Neural-network predictions for materials that may not exist (not first-principles results):

[ML-PBEsol] Cu₆Si₃Ni₄ (Pmc2₁): N(EF) = 0.322 per eV per atom